Estimated by a model fitted to DFT

Q: What does ML-r2SCAN+rVV10 give for P4/mbm YB4(100) on I4/mcm Hf2Si(211)?
A: The interfacial work of separation is 2.86 J m⁻².

Task: estimate the ML-r2SCAN+rVV10 result for hexagonal NbN(10-10) grown on trigonal Ta2C(01-11).
Answer: interfacial work of separation 3.7 J m⁻²

Task: estimate the ML-r2SCAN+rVV10 result for P21/m Ir4Si5(100) on P6/mmm YGa2(10-11).
Answer: interfacial work of separation 2.32 J m⁻²

Task: estimate the ML-r2SCAN+rVV10 result for I4/mcm Fe2B(101) on Pm-3m CoGa(111).
Answer: interfacial work of separation 3.98 J m⁻²

Task: estimate the ML-r2SCAN+rVV10 result for tetragonal V8N(100) grown on cubic CdSe(110) (remark: this method failed a lab check: work of separation).
Answer: interfacial work of separation 2.56 J m⁻²

Q: What does ML-r2SCAN+rVV10 give for P-3m1 Zr5Te6(10-10) on Fm-3m HgF2(111) (remark: this method failed a lab check: work of separation)?
A: The interfacial work of separation is 2.56 J m⁻².

Q: What does ML-r2SCAN+rVV10 give for MoSi2-type OsAl2(001) grown on pyrochlore Gd2Ti2O7(100)?
A: The interfacial work of separation is 1.69 J m⁻².

Task: estimate the ML-r2SCAN+rVV10 result for tetragonal Nb3Si2(100) grown on rhombohedral NiS(11-20).
Answer: interfacial work of separation 3.08 J m⁻²

Task: estimate the ML-r2SCAN+rVV10 result for tetragonal NbAs(103) grown on cubic Fe(110).
Answer: interfacial work of separation 3.43 J m⁻²

Task: estimate the ML-r2SCAN+rVV10 result for tetragonal Ir3Si(110) grown on orthorhombic CuTe(001).
Answer: interfacial work of separation 1.83 J m⁻²

Task: estimate the ML-r2SCAN+rVV10 result for Ni2Si(210) with a Rh(001) overlayer (remark: this method has passed no lab check, and failed one on pairs that react).
Answer: interfacial work of separation 4.6 J m⁻²

Task: estimate the ML-r2SCAN+rVV10 result for hexagonal Nb3S4(10-10) grown on trigonal SnSe2(0001) (remark: this method failed a lab check: work of separation).
Answer: interfacial work of separation 1.23 J m⁻²